ML-r²SCAN with HSE06 band edges predicts that an interstitial H atom (H_i) in YVO4 (yttrium orthovanadate) [Cmcm] (remark: further charges may be stable) has a donor level (+1/0) above E_v of 3.5 eV.
ML-HSE06 gives Y substituting for Er (Y_Er) in B5Er3O12 [Pmna] (remark: further charges may be stable; 4f levels left out) a donor level (+1/0) above E_v of 0.7 eV.
ML-r²SCAN+rVV10 with HSE06 band edges predicts that a missing P atom (V_P) in Al4MgP6Si [Cmcm] (remark: further charges may be stable) has a donor level (+1/0) above E_v of 1.5 eV.
ML-r²SCAN with HSE06 band edges predicts that Nb substituting for Zr (Nb_Zr) in Ca2S6TiZr [P4mm] (remark: further charges may be stable) has a donor level (+1/0) above E_v of 1.0 eV.
ML-HSE06 gives the Zn self-interstitial (Zn_i) in ZnGa2O4 (zinc gallate) [Fd-3m] (remark: further charges may be stable) a donor level (+1/0) above E_v of 4.4 eV.
ML-HSE06 predicts that Gd substituting for Ag (Gd_Ag) in AgAlO2 (silver aluminate) [R-3m] (remark: further charges may be stable; 4f levels left out) has a donor level (+1/0) above E_v of 2.5 eV.
ML-DD-RSH-CAM gives antisite Ca on the Mg sublattice (Ca_Mg) in Ca6Mg3N8SrZr [P2_1/c] (remark: further charges may be stable) a donor level (+1/0) above E_v of 0.5 eV.
ML-HSE06 gives antisite Ba on the Y sublattice (Ba_Y) in Ba2O6SbY [P2_1/c] (remark: further charges may be stable) a donor level (+1/0) above E_v of 0.7 eV.
ML-HSE06 predicts that C substituting for O (C_O) in BaN8OSi6 [Imm2] (remark: further charges may be stable) has a donor level (+1/0) above E_v of 2.4 eV.
ML-DD-RSH-CAM gives antisite K on the Np sublattice (K_Np) in K3NpSe8Y3 [R-3m] (remark: further charges may be stable) a donor level (+1/0) above E_v of 1.0 eV.
ML-r²SCAN with HSE06 band edges predicts that O vacancy in LiGePrO4 [I-4] (remark: further charges may be stable; 4f levels left out) has a donor level (+1/0) above E_v of 2.6 eV.
ML-r²SCAN with HSE06 band edges predicts that V on Si's site in Bi12SiO20 [I23] (remark: further charges may be stable) has a donor level (+1/0) above E_v of 3.1 eV.
ML-HSE06 predicts that Nb on Zr's site in Sc2ZrO5 [Pnma] (remark: further charges may be stable) has a donor level (+1/0) above E_v of 3.7 eV.
ML-DD-RSH-CAM gives Zr substituting for Sm (Zr_Sm) in NaS2Sm [R-3m] (remark: further charges may be stable; 4f levels left out) a donor level (+1/0) above E_v of 3.1 eV.
ML-HSE06 gives F substituting for S (F_S) in CuLaS2 [P2_1/c] (remark: further charges may be stable) a donor level (+1/0) above E_v of 2.1 eV.
ML-r²SCAN with HSE06 band edges predicts that Cu on Ge's site in GeS2 [I-42d] (remark: further charges may be stable) has a donor level (+1/0) above E_v of 0.7 eV.